Machine-learning estimates, not calculations

According to ML-predicted HSE06, the Y_Hf-Li_i pair in monoclinic HfO2 (remark: shallow levels aren't counted) has a (+1/0) level measured from the valence band maximum of 0.28 eV.